Learned estimates of DFT results (not calculations):

compound; functional; remark; result
GaSb0.5625As0.4375–In0.0625Al0.875Ga0.0625As heterointerface, strained to In0.0625Al0.375Ga0.5625As (001); ML-HSE06 + SOC; this method failed a lab check; CBO (In0.0625Al0.875Ga0.0625As − GaAs0.4375Sb0.5625) -0.04 eV
Zn0.4375Cd0.5625Se/Zn0.3125Cd0.6875S on Zn0.375Cd0.625Se(001); ML-HSE06 + SOC; this method failed a lab check; CBO (Zn0.3125Cd0.6875S − Zn0.4375Cd0.5625Se) 0.06 eV
Ge0.28125Si0.71875–Ge heterointerface, strained to Si (001); ML-HSE06 + SOC; this method failed a lab check; CBO (Ge − Si0.71875Ge0.28125) 0.31 eV
Al0.375In0.625As–Al0.4375In0.5625P heterointerface, strained to ZnTe (001); ML-HSE06 + SOC; this method failed a lab check; CBO (In0.5625Al0.4375P − In0.625Al0.375As) 0.38 eV
MgSe0.125S0.875–Zn0.75Mg0.25S0.5625Se0.4375 heterointerface, strained to GaAs (001); ML-HSE06 + SOC; this method failed a lab check; CBO (Zn0.75Mg0.25S0.5625Se0.4375 − MgS0.875Se0.125) -0.39 eV
InP–In0.3125Ga0.6875P0.125Sb0.875 heterointerface, strained to GaAs0.375Sb0.625 (001); ML-HSE06 + SOC; this method failed a lab check; CBO (In0.3125Ga0.6875P0.125Sb0.875 − InP) 0.32 eV
AlP–Al0.3125Ga0.6875As0.625P0.375 heterointerface, strained to GaAs (110); ML-HSE06 + SOC; this method failed a lab check; CBO (Al0.3125Ga0.6875As0.625P0.375 − AlP) 0.51 eV
Zn0.8125Cd0.1875Te/CdS0.6875Te0.3125 on CdS0.6875Te0.3125(001); ML-HSE06 + SOC; this method failed a lab check; CBO (CdS0.6875Te0.3125 − Zn0.8125Cd0.1875Te) -1.07 eV
InP0.875As0.125–CdS heterointerface, strained to InP (001); ML-HSE06 + SOC; this method failed a lab check; CBO (CdS − InAs0.125P0.875) -0.14 eV
Sn0.125Ge0.875–Ge0.84375Si0.15625 heterointerface, strained to GaP0.625Sb0.375 (001); ML-HSE06 + SOC; this method failed a lab check; CBO (Si0.15625Ge0.84375 − Ge0.875Sn0.125) 0.18 eV
Si/Si0.40625Ge0.59375 on Si0.5Ge0.5(001); ML-HSE06 + SOC; this method failed a lab check; CBO (Si0.40625Ge0.59375 − Si) 0.51 eV
Hg0.125Zn0.875S0.6875Te0.3125/MgS on Si0.53125Ge0.46875(001); ML-HSE06 + SOC; this method failed a lab check; CBO (MgS − Hg0.125Zn0.875S0.6875Te0.3125) 0.76 eV
Ga0.5625In0.4375As–Ge0.96875Si0.03125 heterointerface, strained to Si0.71875Ge0.28125 (001); ML-HSE06 + SOC; this method failed a lab check; CBO (Si0.03125Ge0.96875 − In0.4375Ga0.5625As) 0.33 eV
AlP–Ga0.4375Al0.5625P heterointerface, strained to GaAs0.9375P0.0625 (001); ML-HSE06 + SOC; this method failed a lab check; CBO (Al0.5625Ga0.4375P − AlP) 0.20 eV
AlAs0.4375Sb0.5625/AlAs on GaAs0.5625Sb0.4375(110); ML-HSE06 + SOC; this method failed a lab check; CBO (AlAs − AlAs0.4375Sb0.5625) -0.01 eV
In0.6875Al0.125Ga0.1875As0.5Sb0.5–In0.1875Al0.125Ga0.6875Sb heterointerface, strained to In0.25Al0.75Sb (001); ML-HSE06 + SOC; this method failed a lab check; CBO (In0.1875Al0.125Ga0.6875Sb − In0.6875Al0.125Ga0.1875As0.5Sb0.5) 0.42 eV
GaSb0.5625As0.4375–AlAs heterointerface, strained to GaAs (001); ML-HSE06 + SOC; this method failed a lab check; CBO (AlAs − GaAs0.4375Sb0.5625) -0.14 eV
Al0.9375In0.0625N–Ga0.9375In0.0625N heterointerface, strained to AlN (0001); ML-HSE06 + SOC; this method failed a lab check; CBO (In0.0625Ga0.9375N − In0.0625Al0.9375N) -1.17 eV
InP–Cd0.375Mg0.625S0.1875Se0.8125 heterointerface, strained to InP (001); ML-HSE06 + SOC; this method failed a lab check; CBO (Cd0.375Mg0.625S0.1875Se0.8125 − InP) 0.32 eV
Zn0.5625Cd0.4375Se0.375Te0.625/In0.875Al0.125P on InP(001); ML-HSE06 + SOC; this method failed a lab check; CBO (In0.875Al0.125P − Zn0.5625Cd0.4375Se0.375Te0.625) -0.19 eV
In0.75Al0.0625Ga0.1875P–In0.1875Al0.25Ga0.5625P heterointerface, strained to GaAs (001); ML-HSE06 + SOC; this method failed a lab check; CBO (In0.1875Al0.25Ga0.5625P − In0.75Al0.0625Ga0.1875P) 0.12 eV
Ge–In0.1875Al0.8125As0.25P0.625Sb0.125 heterointerface, strained to GaAs (110); ML-HSE06 + SOC; this method failed a lab check; CBO (In0.1875Al0.8125As0.25P0.625Sb0.125 − Ge) -0.05 eV
Al0.0625Ga0.9375As0.375P0.625–Ge heterointerface, strained to GaAs (001); ML-HSE06 + SOC; this method failed a lab check; CBO (Ge − Al0.0625Ga0.9375As0.375P0.625) -0.16 eV
In0.0625Al0.5Ga0.4375As–GaSb0.1875As0.8125 heterointerface, strained to In0.25Al0.75As (001); ML-HSE06 + SOC; this method failed a lab check; CBO (GaAs0.8125Sb0.1875 − In0.0625Al0.5Ga0.4375As) -0.41 eV